Sr3Ta3Cu3Rh6Au2 (space group P1, no. 1) | ML-r2SCAN | elastic constant C33 176 GPa
BaCaZrO4 (space group I4mm) | ML-r2SCAN | predicted aV (lowest direct gap) -0.60 eV